ML-r2SCAN+rVV10 gives rhombohedral Sb₂TeSe₂ (0001)/orthorhombic Bi₂S₃ (100) (remark: this method failed a lab check) an interface separation energy of 0.29 J/m².
ML-r2SCAN+rVV10 predicts that cubic BaO (100)/hexagonal V₂AlC (0001), lattice match 2 (remark: this method failed a lab check) has an interface separation energy of 1.61 J/m².
ML-r2SCAN+rVV10 gives orthorhombic ZnGeN₂ (100)/hexagonal CaO (101̄0) (remark: this method failed a lab check) an interface separation energy of 2.01 J/m².
ML-r2SCAN+rVV10 gives MAX-phase V₂GaC (0001)/413 MAX phase AlTi₄N₃ (0001) (remark: this method failed a lab check) an interface separation energy of 5.51 J/m².
ML-r2SCAN+rVV10 predicts that fcc Al (100)/cubic CsF (100), lattice match 2 (remark: this method failed a lab check) has an interface separation energy of 0.34 J/m².
ML-r2SCAN+rVV10 gives tetragonal Ba₂ZrO₄ (110)/antifluorite Mg₂Si (110) (remark: this method failed a lab check) an interface separation energy of 1.35 J/m².
ML-r2SCAN+rVV10 gives P63/mmc AlTi4N3(0001) on I4/mmm Ba3In2O6(001) (remark: this method failed a lab check) an interface separation energy of 2.50 J/m².
ML-r2SCAN+rVV10 gives β-YSF (0001)/zircon-type NbBO₄ (100) (remark: this method failed a lab check) an interface separation energy of 0.97 J/m².
ML-r2SCAN+rVV10 gives tetragonal CuAu (110)/fcc Th (100) (remark: this method failed a lab check) an interface separation energy of 3.11 J/m².
ML-r2SCAN+rVV10 gives hexagonal InGaO₃ (0001)/stannite Cu₂CdGeTe₄ (001) (remark: this method failed a lab check) an interface separation energy of 0.48 J/m².
ML-r2SCAN+rVV10 gives cubic NaCl (100)/α-Pt₂Si (101) (remark: this method failed a lab check) an interface separation energy of 0.49 J/m².
ML-r2SCAN+rVV10 predicts that Pm-3m CoGa(110) on Pm-3m Ni3Ge(110) (remark: this method failed a lab check) has an interface separation energy of 3.90 J/m².
ML-r2SCAN+rVV10 predicts that cubic InP (110)/rhombohedral LiTaO₃ (112̄0) (remark: this method failed a lab check) has an interface separation energy of 0.86 J/m².
ML-r2SCAN+rVV10 gives cubic Sc₂O₃ (110)/fcc Au (110) (remark: this method failed a lab check) an interface separation energy of 1.11 J/m².
ML-r2SCAN+rVV10 gives Fm-3m SrO(100) on I4/mmm Rb2HgO2(101) (remark: this method failed a lab check) an interface separation energy of 0.34 J/m².
ML-r2SCAN+rVV10 gives I4/mcm Zr2Ni(101) on Fd-3m Ge(111) (remark: this method failed a lab check) an interface separation energy of 3.18 J/m².
ML-r2SCAN+rVV10 gives cubic SrF₂ (110)/orthorhombic Rb₂PtS₂ (013) (remark: this method failed a lab check) an interface separation energy of 0.59 J/m².
ML-r2SCAN+rVV10 predicts that hexagonal PdTe (101̄0)/cubic InP (110), lattice match 3 (remark: this method failed a lab check) has an interface separation energy of 0.81 J/m².
ML-r2SCAN+rVV10 gives hexagonal BeO (101̄0)/tetragonal HgCdTe₂ (100) [zincblende (110)], lattice match 2 (remark: this method failed a lab check) an interface separation energy of 0.31 J/m².
ML-r2SCAN+rVV10 gives monoclinic NbSb₂ (101̄)/orthorhombic LaFeO₃ (110), lattice match 3 (remark: this method failed a lab check) an interface separation energy of 0.74 J/m².
ML-r2SCAN+rVV10 predicts that Heusler Co₂FeSi (111)/cubic Dy₂O₃ (110) (remark: this method failed a lab check) has an interface separation energy of 2.09 J/m².
ML-r2SCAN+rVV10 predicts that fcc Ag (111)/orthorhombic Na₂PtO₂ (011) (remark: this method failed a lab check) has an interface separation energy of 0.64 J/m².
ML-r2SCAN+rVV10 gives cubic RbF (100)/orthorhombic BiF₃ (100), lattice match 2 (remark: this method failed a lab check) an interface separation energy of 0.42 J/m².
ML-r2SCAN+rVV10 predicts that tetragonal CdGeAs₂ (100)/cubic Ge (100), lattice match 2 (remark: this method failed a lab check) has an interface separation energy of 1.38 J/m².
ML-r2SCAN+rVV10 predicts that Fm-3m BaF2(110) on I4/mmm Ba4As2O(001), fit 3 (remark: this method failed a lab check) has an interface separation energy of 0.62 J/m².
ML-r2SCAN+rVV10 predicts that P63/mmc Ti3Al(20-21) on R-3 Y6WO12(10-11) (remark: this method failed a lab check) has an interface separation energy of 2.51 J/m².
ML-r2SCAN+rVV10 gives hexagonal ScAl₃C₃ (0001)/cubic NaBr (110) (remark: this method failed a lab check) an interface separation energy of 0.90 J/m².
ML-r2SCAN+rVV10 gives R-3m RbErS2(10-11) on R-3m TlBiS2(0001) (remark: this method failed a lab check) an interface separation energy of 0.38 J/m².
ML-r2SCAN+rVV10 predicts that rock-salt LiF (100)/InSe (0001) (P6̄m2) (remark: this method failed a lab check) has an interface separation energy of 0.24 J/m².
ML-r2SCAN+rVV10 predicts that tetragonal MgF₂ (100)/orthorhombic NdGaO₃ (001) (remark: this method failed a lab check) has an interface separation energy of 1.88 J/m².
ML-r2SCAN+rVV10 gives rock-salt NaH (100)/orthorhombic SrSi₆N₈ (100) (remark: this method failed a lab check) an interface separation energy of 1.29 J/m².
ML-r2SCAN+rVV10 predicts that cubic NiAl (110)/L10 MnPt (101) (remark: this method failed a lab check) has an interface separation energy of 3.50 J/m².